Estimated by a model fitted to DFT

## orthorhombic Pd2B(010) deposited on cubic MgAu(110)
surrogate r2SCAN+rVV10 results
work of separation per unit area: 2.58 J/m^2

## cubic VH2(111) deposited on chalcopyrite AgAlTe2(110)
surrogate r2SCAN+rVV10 results
remark: this method failed a lab check: work of separation
work of separation per unit area: 0.54 J/m^2

## cubic Li2S(111) deposited on InSe(0001) [P63/mmc]
surrogate r2SCAN+rVV10 results
work of separation per unit area: 0.33 J/m^2

## hexagonal LaGa2(0001) deposited on trigonal Ge2As2Te5(0001)
surrogate r2SCAN+rVV10 results
remark: this method failed a lab check: work of separation
work of separation per unit area: 2.22 J/m^2

## rhombohedral RbErO2(10-14) deposited on monoclinic Ba2ZnO3(001)
surrogate r2SCAN+rVV10 results
work of separation per unit area: 0.85 J/m^2

## rhombohedral CaMgC2O6(21-34) deposited on orthorhombic GeSe(100)
surrogate r2SCAN+rVV10 results
work of separation per unit area: 0.3 J/m^2

## orthorhombic SrSn(010) deposited on body-centered tetragonal In(001)
surrogate r2SCAN+rVV10 results
work of separation per unit area: 0.92 J/m^2

## Ba(110)/ZrO2(−111) (baddeleyite type)
surrogate r2SCAN+rVV10 results
remark: this method failed a lab check: a work of adhesion's change between two substrates
interface separation energy: 0.97 J/m^2

## Ibam Ba2ZnAs2(010) on F-43m BAs(110)
surrogate r2SCAN+rVV10 results
work of separation per unit area: 0.62 J/m^2

## bcc Cs(110) deposited on bcc Ta(110)
surrogate r2SCAN+rVV10 results
work of separation per unit area: 0.78 J/m^2

## CsCl-type PrCd(100) deposited on D0a TaNi3(010)
surrogate r2SCAN+rVV10 results
work of separation per unit area: 3.65 J/m^2

## C15 YRh2(110) deposited on orthorhombic Ba2ZnBi2(011)
surrogate r2SCAN+rVV10 results
remark: this method failed a lab check: work of separation
work of separation per unit area: 1.99 J/m^2

## hexagonal MnAs(10-11) deposited on hexagonal ScB2(11-20)
surrogate r2SCAN+rVV10 results
work of separation per unit area: 2.69 J/m^2

## tetragonal Zr2Ni(110) deposited on zircon-type TaBO4(110)
surrogate r2SCAN+rVV10 results
remark: this method failed a lab check: work of separation
work of separation per unit area: 3.2 J/m^2

## tetragonal Bi2O2Se(103) deposited on cubic AgCl(110)
surrogate r2SCAN+rVV10 results
work of separation per unit area: 0.83 J/m^2

## tetragonal ZrSiSe(001) deposited on monoclinic ZrSe3(001)
surrogate r2SCAN+rVV10 results
remark: this method failed a lab check: work of separation
work of separation per unit area: 0.32 J/m^2